Neural-network predictions for known or invented materials.

At the ML-r2SCAN level, rhombohedral CeTiCa2O6 in R3 shows a highest e31,f under substrate clamping of 1.4 C m⁻².
According to ML-r2SCAN+rVV10 and HSE06, trigonal GeMoSe3F in P3m1 has a highest e31,f under substrate clamping of 0.21 C m⁻².